Machine-learning estimates, not calculations

1. Pna21 LiB3O5(100) on R32 Ga7Te10(01-12): estimated r2SCAN+rVV10 ideal work of separation (W_sep) 0.6 J/m2
2. film of rhombohedral CdCl2(0001) on cubic Rb2Se(111): estimated r2SCAN+rVV10 ideal work of separation (W_sep) 0.16 J/m2
3. TiAl(101)/Si3N4(10−10) (α-silicon nitride structure) interface: estimated r2SCAN+rVV10 (remark: this method failed its lab check) separation work 2.98 J/m2
4. P-3m1 Ti2O(0001) on Fm-3m ThN(100): estimated r2SCAN+rVV10 ideal work of separation (W_sep) 2.91 J/m2
5. film of cubic PaIr3(111) on trigonal Se(10-10): estimated r2SCAN+rVV10 (remark: this method failed a lab check: work of separation) ideal work of separation (W_sep) 2.58 J/m2
6. film of cubic ScPt3(111) on trigonal TiSe2(0001): estimated r2SCAN+rVV10 ideal work of separation (W_sep) 1.36 J/m2
7. film of hexagonal Li3N(11-20) on trigonal CuScS2(11-20): estimated r2SCAN+rVV10 ideal work of separation (W_sep) 1.95 J/m2
8. Fm-3m Al(111) on P6/mmm SrPd5(0001): estimated r2SCAN+rVV10 ideal work of separation (W_sep) 4.3 J/m2
9. film of hexagonal La(0001) on orthorhombic ScAlN2(010) [wurtzite (10-10)]: estimated r2SCAN+rVV10 (remark: this method failed a lab check: work of separation) ideal work of separation (W_sep) 2.07 J/m2
10. film of cubic Si(111) on tetragonal CaHBr(001): estimated r2SCAN+rVV10 ideal work of separation (W_sep) 0.3 J/m2
11. film of cubic YH2(111) on tetragonal ZnF2(100): estimated r2SCAN+rVV10 (remark: this method failed a lab check: work of separation) ideal work of separation (W_sep) 1.35 J/m2
12. film of cubic AuZn(111) on rhombohedral PtTe(0001): estimated r2SCAN+rVV10 ideal work of separation (W_sep) 1.05 J/m2
13. P4/mmm BaNb4O6(001) on I4/m Ba2CaWO6(001): estimated r2SCAN+rVV10 (remark: this method failed a lab check: work of separation) ideal work of separation (W_sep) 2.66 J/m2
14. film of cubic LuIr2(111) on cubic Cs(111): estimated r2SCAN+rVV10 ideal work of separation (W_sep) 1.14 J/m2
15. film of tetragonal Cr5B3(101) on tetragonal CsAgO(110): estimated r2SCAN+rVV10 (remark: this method failed a lab check: work of separation) ideal work of separation (W_sep) 1.8 J/m2
16. film of orthorhombic Au2O3(110) on cubic CeO2(110): estimated r2SCAN+rVV10 ideal work of separation (W_sep) 2.14 J/m2
17. C2/m Nb6C5(110) on P63mc CdS(10-10): estimated r2SCAN+rVV10 (remark: this method failed a lab check: work of separation) ideal work of separation (W_sep) 1.83 J/m2
18. film of tetragonal Mo3B2(201) on tetragonal NbAs(001): estimated r2SCAN+rVV10 ideal work of separation (W_sep) 4.6 J/m2
19. film of cubic V3Sn(110) on orthorhombic LaYO3(001): estimated r2SCAN+rVV10 (remark: this method failed a lab check: work of separation) ideal work of separation (W_sep) 2.4 J/m2
20. film of orthorhombic CoGe2(110) on orthorhombic ScGe(010): estimated r2SCAN+rVV10 ideal work of separation (W_sep) 2.46 J/m2
21. CuAu(101)/B-terminated VB2(0001) (aluminium diboride type) interface: estimated r2SCAN+rVV10 (remark: this method has passed no lab check, and failed one on pairs that react) separation work 2.85 J/m2
22. film of hexagonal PtSn(10-10) on cubic GaAs(110): estimated r2SCAN+rVV10 (remark: this method failed a lab check: work of separation) ideal work of separation (W_sep) 1.43 J/m2
23. film of tetragonal TaRu(101) on hexagonal Pt2B(0001): estimated r2SCAN+rVV10 ideal work of separation (W_sep) 4.58 J/m2
24. film of cubic ThSe(100) on hexagonal MnSb(10-10): estimated r2SCAN+rVV10 ideal work of separation (W_sep) 1.45 J/m2